Surrogate-model predictions

ML-predicted HSE06 run on alpha-quartz SiO2 (space group P3221), phosphorus–magnesium complex (P_O–Mg_Si) finished: binding energy (positive if they attract) (Mg_Si(+1) + P_O(+2) → Mg_Si–P_O(+3)) = 8.09 eV
estimated HSE06 run on 4H-SiC (space group P63mc), magnesium–copper complex (Mg_Si–Cu_Si) finished: binding energy (positive if they attract) (Cu_Si(-1) + Mg_Si(0) → Cu_Si–Mg_Si(-1)) = 0.41 eV
ML-r²SCAN run on YOF (space group R-3m), Ta migration by the interstitial mechanism, rhombohedral, charge +2 finished: migration barrier = 1.86 eV
estimated HSE06 run on diamond cubic Si, chromium–sulfur complex (Cr_i–S_Si) finished: binding energy (positive if they attract) (S_Si(0) + Cr_i(0) → S_Si–Cr_i(0)) = 1.4 eV
ML-HSE06 run on baddeleyite (ZrO2), hydrogen–carbon complex (H_i–C_i) finished: binding energy (positive if they attract) (C_i(-2) + H_i(-1) → C_i–H_i(-3)) = 0.22 eV
surrogate HSE06 run on zinc-blende Si0.5Ge0.5 (space group F-43m), lutetium–gallium complex (Lu_Ge–Ga_Si), chemically ordered alloy finished: binding energy (positive if they attract) (between neutral defects) = 0.82 eV
estimated HSE06 run on cubic Y2O3 (space group Ia-3), N on O's site next to Si on O's site (remark: shallow levels aren't counted) finished: transition level above valence band (-1/-3) = 4.36 eV
ML-predicted HSE06 run on zincite (ZnO), manganese–hydrogen complex (Mn_i–H_i) (remark: shallow levels aren't counted) finished: transition level above valence band (+1/0) = 2.53 eV
estimated HSE06 run on argutite (GeO2), lanthanum–hafnium complex (La_Ge–Hf_Ge) finished: binding energy (positive if they attract) (between neutral defects) = 0.25 eV
ML-predicted HSE06 run on ordered Hf0.5Zr0.5O2 (space group Pc), vacancy–scandium complex (V_O–Sc_Zr), chemically ordered alloy finished: binding energy (positive if they attract) (Sc_Zr(-1) + v_O(-2) → Sc_Zr–v_O(-3)) = -0.29 eV
surrogate r²SCAN run on GaN (space group P63mc), F migration by the interstitial mechanism, wurtzite, charge +1 finished: migration barrier = 1.84 eV
ML-predicted HSE06 run on molybdenite (MoS2) (space group P63/mmc), vacancy–lanthanum complex (V_S–La_Mo) (remark: shallow levels aren't counted) finished: transition level above valence band (-1/-2) = 1.29 eV
surrogate HSE06 run on monoclinic HfO2, copper–cadmium complex (Cu_i–Cd_Hf) finished: binding energy (positive if they attract) (Cd_Hf(-2) + Cu_i(+1) → Cd_Hf–Cu_i(-1)) = 0.96 eV
ML-HSE06 run on C (space group Fd-3m), gallium–bismuth complex (Ga_C–Bi_C) (remark: shallow levels aren't counted) finished: transition level above valence band (0/-1) = 4.44 eV
ML-estimated r²SCAN run on Ag (space group Fm-3m), V_Ag-mediated Na_Ag diffusion, fcc finished: migration barrier = 0.79 eV
estimated HSE06 run on fluorite CaF2, phosphorus–oxygen complex (P_F–O_F) finished: binding energy (positive if they attract) (between neutral defects) = 2.05 eV
surrogate HSE06 run on wurtzite BeO (space group P63mc), phosphorus–lithium complex (P_O–Li_Be) finished: binding energy (positive if they attract) (between neutral defects) = 3.21 eV
ML-estimated HSE06 run on α-Al2O3, chromium–lithium complex (Cr_i–Li_Al) finished: binding energy (positive if they attract) (Li_Al(-2) + Cr_i(0) → Li_Al–Cr_i(-2)) = 0.4 eV
estimated HSE06 run on LaAlO3 (space group R-3c), Br migration by the interstitial mechanism, rhombohedral, charge -1 finished: migration barrier = 1.21 eV
ML-HSE06 run on zinc-blende GaAs (space group F-43m), Ca on Ga's site next to Mo on Ga's site finished: binding energy (positive if they attract) (Ca_Ga(-1) + Mo_Ga(0) → Ca_Ga–Mo_Ga(-1)) = 0.11 eV
ML-HSE06 run on tetragonal TiSrO3, gallium–arsenic complex (Ga_Ti–As_Sr) (remark: shallow levels aren't counted) finished: transition level above valence band (0/-2) = 2.83 eV
ML-predicted HSE06 run on La2O3 (space group P-3m1), iodine interstitial migration, hexagonal, charge state +1 finished: migration barrier = 1.06 eV
ML-HSE06 run on ceria (CeO2), beryllium–scandium complex (Be_i–Sc_Ce) finished: binding energy (positive if they attract) (Sc_Ce(-1) + Be_i(+1) → Sc_Ce–Be_i(0)) = 0.88 eV
ML-estimated HSE06 run on 2H-WS2 (space group P63/mmc), F on S's site next to Hf on W's site (remark: shallow levels aren't counted) finished: transition level above valence band (0/-1) = 0.15 eV
ML-predicted HSE06 run on AlAs (space group F-43m), tin interstitial migration, zinc-blende, charge state 0 finished: migration barrier = 0.97 eV
ML-r²SCAN run on YF3 (space group Pnma), V_F-mediated S_F diffusion, orthorhombic, charge state 0 finished: migration barrier = 0.93 eV
ML-HSE06 run on monoclinic Ga2O3, chlorine–calcium complex (Cl_i–Ca_Ga) (remark: shallow levels aren't counted) finished: transition level below conduction band (+1/0) = 3.61 eV
surrogate HSE06 run on cubic Sc2O3, tellurium–manganese complex (Te_O–Mn_Sc) (remark: shallow levels aren't counted) finished: transition level above valence band (+5/+4) = 0.38 eV
surrogate HSE06 run on MgO (space group Fm-3m), Be on Mg's site next to Ti on Mg's site finished: binding energy (positive if they attract) (Fermi level at mid-gap) = 0.28 eV
surrogate HSE06 run on diamond-cubic Ge (space group Fd-3m), copper–phosphorus complex (Cu_i–P_Ge) finished: binding energy (positive if they attract) (P_Ge(+1) + Cu_i(+1) + 2 e⁻ → P_Ge–Cu_i(0)) = 0.12 eV
ML-HSE06 run on cuprite (Cu2O), copper–phosphorus complex (Cu_i–P_O) finished: binding energy (positive if they attract) (P_O(0) + Cu_i(+1) → P_O–Cu_i(+1)) = 0.79 eV
estimated HSE06 run on zinc-blende ZnS (space group F-43m), vacancy–zirconium complex (V_S–Zr_Zn) (remark: shallow levels aren't counted) finished: transition level below conduction band (+2/+1) = 1.59 eV